Rough figures, taken from calculations and perturbed at random

crystal; space group; case; method; remark; result
Al2O3; R-3c; interstitial As diffusion, corundum, charge -1; approximate r2SCAN; -; migration barrier (in all three dimensions) 1.09 eV
polar orthorhombic HfO2; Pca21; first-neighbour pair formed by Y at a site normally held by Hf and the N-on-O substitution; approximate HSE06; -; pair binding energy (N_O(+2) + Y_Hf(-1) → N_O–Y_Hf(+1)) 0.36 eV
Hf0.5Zr0.5O2 in hafnia's polar orthorhombic form, with Hf and Zr in alternate (001) planes; -; single Si atom replacing Hf as a nearest neighbour of a vacancy left by a missing O atom; approximate HSE06; some electrons of Si_Hf(-2) may be the host's own; pair binding energy (Si_Hf(-2) + v_O(0) → Si_Hf–v_O(-2)) 1.13 eV
4H-SiC; -; complex of magnesium in place of one silicon atom and a F_i interstitial; approximate HSE06; -; binding energy of the pair in charge state +1 1.82 eV